Crystal & Symmetry & System & Method & Remark & Result \\
\hline
rock salt-type NaCl(001) covered by Rh(111) & - & - & ML-r2SCAN+rVV10 with HSE06 band edges & - & n-SBH 2.98 eV \\
triclinic ScU3O10 & P-1, no. 2 & (1-20)-oriented surface & ML-r2SCAN+U & - & surface energy 0.75 J m⁻² \\
fcc copper & - & dilute Zr impurity & ML-DFT (r2SCAN) & - & E_sol relative to the pure solute element 0.72 eV \\
tetragonal Hf4FeAl & P4/mcc, no. 124 & (210)-oriented surface & ML-DFT (r2SCAN) & - & ΔE_Cl* (r2SCAN) -2.85 eV \\
tetragonal Ni3Pt2Th & P4/nmm, no. 129 & (001)-oriented surface & ML-DFT (r2SCAN) & - & surface energy 1.70 J m⁻² \\
monoclinic uranyl molybdate & C2/m, no. 12 & - & ML-DFT (r2SCAN) & without LO-TO splitting & ω_max(Γ) 992 cm^-1 \\
rhombohedral YCuO2 & R-3m, no. 166 & Sr_Y center & an ML model of the study of a defect (r2SCAN, against HSE06's band edges, with one trapped carrier's self-interaction removed) & further charges may be stable & defect formation energy for a midgap Fermi level, minimized over the allowed atomic chemical potentials -0.24 eV \\
monoclinic La2NiTiO6 & P2_1/m, no. 11 & (110)-oriented surface & ML-r2SCAN+U+rVV10 & - & surface energy 1.50 J m⁻² \\
tetragonal Rb6Sb4O13 & P4/mmm, no. 123 & - & ML-hybrid DFT (HSE06) & - & predicted energy band gap 2.16 eV \\
rhombohedral Sr3Y4O9 & R3, no. 146 & - & ML-DFT (r2SCAN) & - & static dielectric constant 17.1 \\
Ce7ReO16 & P1 & - & ML-DFT (r2SCAN) & - & formation enthalpy -3.43 eV/atom \\
a-Ta-Si-O-N (cation ratio Ta:Si = 52:48, N/(N+O) = 0.36) & - & - & ML-hybrid DFT (HSE06) & a learned potential made the glass & predicted bandgap with tail states 3.20 eV \\
tetragonal Pd2Ru & I4/mcm, no. 140 & (110)-oriented surface & an ML model of the study of adsorption in HSE06 (starting from r2SCAN's structures) & - & energy of adsorption of CH3 from the Heyd–Scuseria–Ernzerhof (HSE06) functional 0.54 eV \\
Mo(110)–ZrS2 monolayer interface & - & - & ML-r2SCAN+rVV10 & - & unrelaxed work of adhesion 2.50 J m⁻² \\
amorphous Fe–Co–B alloy (53 at.% Fe, 32 at.% Co and 15 at.% B) & - & - & ML-DFT (r2SCAN) & a learned potential made the glass; the modulus is about 15% above a fully relaxed glass's & Young's modulus E 168 GPa \\
rhombohedral Si17N18 & R3, no. 146 & - & ML-DFT (r2SCAN) & without LO-TO splitting & ω_max(Γ) 1025 cm^-1 \\
monolayer Sb2Te3 on NiTe2 & - & - & ML-r2SCAN+rVV10 with HSE06 band edges & this method failed a lab check & n-SBH 0.04 eV \\
orthorhombic Li3PmY8Ge12Pt16 & Cccm, no. 66 & - & ML-DFT (r2SCAN) & - & modulus of rigidity 53 GPa \\
P63/mcm Sc5Ge3(10-10) on P42/nmc ZrO2(001) & - & - & ML-r2SCAN+rVV10 with HSE06 band edges & this method failed a lab check & n-SBH 0.85 eV \\
a-Ge–As–Te–Se (41 at.% Ge, 25 at.% As, 14 at.% Te and 20 at.% Se) & - & - & ML-r2SCAN+D3 & a learned potential made the glass & energy of formation 0.02 eV/atom \\
Rb2TlFe2F7 & I4/mmm & - & ML-DFT (r2SCAN) & - & effective mass (holes) 42 m_e \\
tetragonal BiSn4Te3 & I4/mmm, no. 139 & (110)-oriented surface & ML-r2SCAN+rVV10 & - & vacuum work function 4.28 eV \\
CoLu/a-ZrO2 stack, with 7 interfacial O atoms per nm² & - & - & ML-DFT (r2SCAN) & a learned potential made the glass & unrelaxed W_sep 3.81 J m⁻² \\
L10 NbIr(100)/rhombohedral RbDyS2(0001) stack & - & - & ML-r2SCAN+rVV10 & this method failed a lab check & work of separation W_sep 0.35 J m⁻² \\